# Values estimated by a neural network for materials that may not exist (not simulated directly)

When YAgSnPt (F-43m) is calculated with ML-r2SCAN, the plasma frequency is 4.43 eV.